Values estimated by a neural network (not calculations)

crystal  space group  system  method  result
Y3Pt2Sn4  C2/m  -  ML-DFT-PBEsol  predicted E_gap 0.00 eV
V6Co6P7O37  I4/m  at 300 K  ML-r2SCAN+U  lattice thermal conductivity κ_pure of isotopically pure material 5.8 W/m·K
(0 1 1) Sc3Sb2Os surface  Immm  -  ML-DFT-r2SCAN  vacuum work function 3.75 eV
CuYF6  R-3  -  ML-r2SCAN+U  G 23.9 GPa